Machine-learning estimates, not calculations

At the ML-predicted HSE06 level, a nearest-neighbor Ti_{Zr}–Se_{O} pair in monoclinic ZrO₂ shows a pairing energy (energy released on pairing) for neutral pair from neutral constituents of 0.63 eV.
According to surrogate HSE06, Coᵢ migration in zinc-blende BN (F4̄3m, cubic) (q=+2) has a migration barrier of 1.97 eV.
According to estimated HSE06, Sbᵢ migration in corundum Al₂O₃ (R3̄c, rhombohedral) (q=0) has a migration barrier of 1.51 eV.
At the ML-estimated HSE06 level, P on Si's site next to interstitial Be in diamond cubic Si (Fd-3m) shows a pairing energy (energy released on pairing) for (P_{Si}-Beᵢ) (q = +1) from P_{Si} (q = +1) + Beᵢ (q = 0) of 0.28 eV.